{"compound": "SrMgHf2S6", "space_group": "No. 12", "method": "ML-r2SCAN shifted to the HSE06 gap", "direct optical absorption onset E_onset at 1 μm⁻¹ [eV]": 3.2}
{"compound": "Ce2Mg2Al5Ag7", "space_group": "No. 88", "method": "ML-DFT (r2SCAN)", "frequency of the highest phonon mode [1/cm]": 310}
{"compound": "Ba24Al6In2Si", "space_group": "Immm", "method": "ML-DFT (r2SCAN)", "total magnetic moment per atom [Bohr magnetons per atom]": 0.07}
{"compound": "La2Mg2Al10Ge2Rh", "space_group": "No. 35", "method": "ML-DFT (r2SCAN)", "B [GPa]": 80}
{"compound": "Ag3TcF7", "space_group": "No. 8", "method": "ML-DFT (r2SCAN)", "maximum k_t² [%]": 3.8}
{"compound": "Fe4CoNb2", "space_group": "No. 166", "method": "ML-DFT (r2SCAN)", "spin polarization of the current [%]": 17}
{"compound": "Sr2CuN2", "space_group": "No. 139", "method": "ML-DFT (r2SCAN)", "wavelength of the reflectance dip [nm]": 586}
{"compound": "ZnNi2As2", "space_group": "No. 12", "method": "ML-DFT (r2SCAN)", "imaginary dielectric function ε2 (interband only) at 0.75 eV": 38}
{"compound": "MnRuAl2", "space_group": "No. 123", "method": "ML-DFT (r2SCAN)", "first (lowest) plasmon energy [eV]": 20}
{"compound": "HfP2Se6", "space_group": "No. 43", "method": "ML-hybrid DFT (HSE06)", "reflectivity below the band gap": 0.16}
{"compound": "AlBi2ScO6", "space_group": "No. 146", "method": "ML-r2SCAN+SOC", "r²SCAN bandgap including SOC [eV]": 3.0}
{"compound": "Ca3Mg2Ni4", "space_group": "No. 12", "method": "ML-DFT (r2SCAN)", "lowest plasma frequency ωp [eV]": 2.9}